Estimates, from a fitted model

compound | ML-estimated Debye temperature Θ_D [K]
V2Ni: 440
La0.91Ru4Sb11.17P0.8: 280
GaSnTe: 180
GdBiTe: 190
Ta4Ge2Te8: 180
Sr3LiCu4As5: 260
GaBMo: 560
Fe3Os (space group Pm-3n): 420